Predictions of a model fitted to DFT (not simulated directly).

ML-r²SCAN+rVV10 gives amorphous In40Si36Zn24 oxide (remark: a learned potential made the glass) a ρ of 4.89 g/cc.

ML-r2SCAN meta-GGA predicts that Ba2Pt2Ga (Immm) has a predicted E_gap of 0.00 eV.